Estimates for ideal, clean interfaces

When the Ru(0001)–Sc-terminated aluminium diboride-type ScB2(0001) interface is calculated with surrogate r2SCAN+rVV10 (remark: this method has passed no lab check, and failed one on pairs that react), the interfacial cleavage energy is 4.57 J/m².
We ran surrogate r2SCAN+rVV10 on the Al3Sc(111)–CuAl2-type Ta2Si(112) interface (remark: this method has passed no lab check, and failed one on pairs that react) and found that its interfacial cleavage energy is 3.21 J/m².
We ran surrogate r2SCAN+rVV10 on the NiAl(110)–ZrO2-terminated cubic perovskite-type BaZrO3(001) interface (remark: this method failed a lab check: a work of adhesion's change between two substrates) and found that its interfacial cleavage energy is 1.26 J/m².
When Pm-3m TiRu(100) on Pnma Nb2C(100) is calculated with surrogate r2SCAN+rVV10, the work of separation (WoS) is 4.66 J/m².
When Cr5B3(101) with a Pd(100) overlayer is calculated with surrogate r2SCAN+rVV10, the work of separation (WoS) is 4.92 J/m².
When NbGe2(0001) with a Rh(100) overlayer is calculated with surrogate r2SCAN+rVV10, the work of separation (WoS) is 4.73 J/m².
When Nb5Te4(100) with a Cu2GeTe3(010) overlayer is calculated with surrogate r2SCAN+rVV10, the work of separation (WoS) is 0.37 J/m².
When Pnma MoO3(100) on Pnma CaTiO3(010) is calculated with surrogate r2SCAN+rVV10, the work of separation (WoS) is 0.79 J/m².